Estimates from a network trained on simulations for real and hypothetical materials (not calculations)

Calculations on K2Ir5O10 [P-1, #2] with ML-r2SCAN yield a bulk modulus B0 of 73 GPa.